{"compound": "Fm-3m Al(111) on P63/mmc GaS(0001)", "method": "ML-r2SCAN+rVV10", "remark": "this method failed a lab check", "separation work [J m-2]": 0.29}
{"compound": "Na2Ca3TiS6", "space_group": "C2/m", "method": "ML-r²SCAN", "me* [m_e]": 2.05}
{"compound": "GeSi₂As₃", "space_group": "No. 8", "method": "ML-r²SCAN", "formation enthalpy [eV per atom]": -0.07}
{"compound": "Ga₄Mo₅ReN₁₂", "space_group": "No. 38", "method": "ML-PBEsol", "shear elastic modulus [GPa]": 135}